AgCuIn₂S₄ [C2]
functional: ML-r2SCAN meta-GGA
gap slope with pressure: 32 meV/GPa

Ag₅PdF₈ [I4̄]
functional: ML-r2SCAN meta-GGA
gap slope with pressure: -1 meV/GPa

Ba₂SnSe₂S₂ [P2₁/m]
functional: ML-r2SCAN+rVV10
gap slope with pressure: -35 meV/GPa

SnMg2O3 [C2/m]
functional: ML-r2SCAN meta-GGA
gap slope with pressure: -35 meV/GPa

HgGaAsBr₂ [Fddd]
functional: ML-r2SCAN+rVV10
gap slope with pressure: 25 meV/GPa

MgTeO₄ [I4₁/a]
functional: ML-r2SCAN meta-GGA
gap slope with pressure: 20 meV/GPa

cesium ozonide [P2₁]
functional: ML-r2SCAN meta-GGA
gap slope with pressure: -25 meV/GPa

Pr₂CuPtSe₈O₂₀ [C2/c]
functional: ML-r2SCAN meta-GGA
remark: 4f levels left out
gap slope with pressure: 13 meV/GPa

PbV₂O₅(SeO₃)₂ [P1̄]
functional: ML-r2SCAN+rVV10
gap slope with pressure: -40 meV/GPa

LiGa(SeO₃)₂ [I4̄2d]
functional: ML-r2SCAN meta-GGA
gap slope with pressure: 2 meV/GPa

Al₂Ge₃O₉ [P1̄]
functional: ML-r2SCAN meta-GGA
gap slope with pressure: 47 meV/GPa

Sc₂InGaO₆ [R3̄]
functional: ML-r2SCAN meta-GGA
gap slope with pressure: 42 meV/GPa

CaTl₂Cr₂O₈F₄ [Pm]
functional: ML-r2SCAN meta-GGA
gap slope with pressure: 5 meV/GPa

Ca3Sn2P4 [C2/c]
functional: ML-r2SCAN+rVV10
gap slope with pressure: -53 meV/GPa

C10H24Mn2O14 [P-1]
functional: ML-r2SCAN+rVV10
gap slope with pressure: -131 meV/GPa

Al₂SiO₅ [C2/m]
functional: ML-r2SCAN meta-GGA
gap slope with pressure: 43 meV/GPa

KHf4Ta2N9 [P-1]
functional: ML-r2SCAN meta-GGA
gap slope with pressure: -10 meV/GPa

Pr2NSeF [C2/m]
functional: ML-r2SCAN meta-GGA
remark: 4f levels left out
gap slope with pressure: -11 meV/GPa

Sc₂(HPO₃)₃ [P1̄]
functional: ML-r2SCAN meta-GGA
gap slope with pressure: 25 meV/GPa

Sr₂Pt₃O₈ [C2/m]
functional: ML-r2SCAN meta-GGA
gap slope with pressure: 10 meV/GPa

SbAsS₅ [C2/m]
functional: ML-r2SCAN+rVV10
gap slope with pressure: -83 meV/GPa

RbAs₄Pt₂S₃O₃ [R3m]
functional: ML-r2SCAN meta-GGA
gap slope with pressure: -67 meV/GPa

MgOBr [Pmmn]
functional: ML-r2SCAN+U+rVV10
gap slope with pressure: 14 meV/GPa